Estimates, from a fitted model

Columns: ML-estimated band gap [eV]; ML-estimated modulus of compression [GPa]; ML-estimated Debye temperature [kelvin]; ML-estimated point of fusion [K]; ML-estimated static dielectric constant
RbGaHf₂O₆ (rubidium gallium hafnium oxide): 4.9 140 437 2044 19.1
As₂CuO₇Sr: 3.0 62 367 1350 8.4
CoPt₃S₇ (cobalt platinum sulfide): 0.74 69 283 1307 15.1
Mg₈SSe₇: 4.3 65 378 1756 17.1
Ti₀.₉Cl₀.₁PtGe: 1.1 160 314 1641 22.7
RbSmGeS₃.₂Se₀.₈: 2.8 27 207 1256 10.8
CuNb₂PS₁₀: 1.5 28 250 949 8.5
Ba₃Fe₂Cu₂Se₂O₅ (I4/mmm): 1.0 80 293 1548 18.9
Fe₂SnSe₂.₈₁S₀.₁₉ (Pnma): 0.49 44 238 1146 29.5
Ga₀.₇₅La₀.₂₅Ag₀.₄Te₂ (gallium lanthanum silver telluride): 0.76 36 181 1043 18.6
LiH₂Ru₃SCl₂O₄: 1.4 53 298 932 9.1
BaEu₃Mn₈Sb₈ (barium europium manganese antimonide): 0.38 39 209 1394 18.2
ZnBiS2Br (I4/mmm): 1.8 37 196 972 31.3
AgYGeS₄: 2.6 50 259 1220 12.0
EuCuB₅Se₁₀: 1.4 45 228 1065 9.9
Sn₀.₃₅Te₀.₈₃Pb₀.₁₇Se₀.₆₅: 0.78 29 158 808 46.6